Crystal & Symmetry & System & Functional & Defect formation energy [eV] \\
\hline
tetragonal LaPtAlSi$_2$ & No. 107 & neutral vacant Al site, Al-rich conditions & ML-r2SCAN & 1.5 \\